Machine-learning estimates, not calculations

| crystal | system | method | remark | result |
|---|---|---|---|---|
| wurtzite AlN | (Cl_N + V_N) complex | ML-predicted HSE06 | shallow levels aren't counted | (+3/+5) transition level below the conduction band 5.39 eV |
| baddeleyite (ZrO2) | (B_Zr + Li_i) complex | ML-HSE06 | shallow levels aren't counted | (−2/−1) double acceptor level below the conduction band 0.38 eV |